# Learned estimates of DFT results for materials that may not exist (not first-principles results)

With ML-DFT-HSE06, we obtain for Cs2Ca2TeO6 (space group C2/m) a predicted smallest direct band-gap energy E_g,dir of 4.57 eV.

Calculations on ThCr2Si2-type Co2ScSi2 with ML-DFT-r2SCAN yield an absorption cross section per particle volume (C_abs/V) for a small sphere immersed in water, 400 to 700 nm of 17.9 μm²/μm³.

Calculations on HgBi2O4 (space group R3m) with ML-r2SCAN shifted to the HSE06 gap yield a predicted absorption onset relative to the band gap of 0.262 eV.

With ML-DFT-r2SCAN, we obtain for a (20-1) slab of Bi12GeO20 (space group Cmmm) a predicted surface band gap of 2.77 eV.